Approximate values: calculated results with some random noise added.

Approximate r²SCAN+rVV10 with HSE06 band edges predicts the electron injection barrier for silicon(100) (Fd$\bar{3}$m) covered by Cu$_3$Au(100) (Pm$\bar{3}$m) (remark: this method failed a lab check: a barrier's change between two metals on one substrate) to be about 0.39 eV.
Modelling the erbium monosilicide/zinc oxide (000$\bar{1}$) interface (remark: this method failed its lab check; 4f levels left out) with approximate r²SCAN with HSE06 band edges, one finds that the electron injection barrier is -1.15 eV.
Estimated electron injection barrier for the YRh/zinc oxide (0001) interface (remark: this method failed its lab check) (approximate r²SCAN with HSE06 band edges): about -0.5 eV.
With exchange and correlation described by approximate r²SCAN+rVV10 with HSE06 band edges, the electron injection barrier for a film of cerium(001) on TiO2-terminated barium titanate (001) is -0.11 eV.
Density functional theory with approximate r²SCAN+rVV10 with HSE06 band edges puts the electron injection barrier for the vanadium(100)–1L-WSe$_2$ interface (remark: the sheet didn't stay whole; this method failed a lab check: a barrier's change between two contacts, against spectra) at about 0.68 eV.
